According to ML-QSGW, cubic Cs2GaBr5 in Im-3, no. 204 has an estimated VBM–CBM gap of 6.28 eV.
According to ML-evGW0, monoclinic boron trisulfide in P2_1/c, no. 14 has an estimated VBM–CBM gap of 4.41 eV.